{"compound": "Sc2GeMoSe2", "space_group": "P1", "method": "ML-r2SCAN", "estimated E_gap [eV]": 0.0}
{"compound": "Au2PtSr2", "space_group": "C2/m", "method": "ML-r2SCAN", "estimated E_gap [eV]": 0.0}
{"compound": "Ni2CuAl5", "space_group": "R-3m", "method": "ML-r2SCAN", "estimated E_gap [eV]": 0.0}
{"compound": "Cu12Tl2Ti5Rb2Si2O24", "space_group": "Cm", "method": "ML-r2SCANh", "estimated E_gap [eV]": 2.4}